Estimated by a model fitted to DFT

Q: What does estimated HSE give for a Ge substitutional on Si adjacent to the vanadium interstitial in 4H-silicon carbide (No. 186)?
A: The binding energy of the complex (Ge_Si^{0} + vanadium_i^{+2} -> (Ge_Si-vanadium_i)^{+2}, isolated defects minus complex) is 0 eV.

Task: estimate the surrogate HSE result for a N–O defect pair (N_C–O_C) in cubic diamond (carbon).
Answer: binding energy of the complex (neutral pair from neutral constituents, isolated defects minus complex) 3.74 eV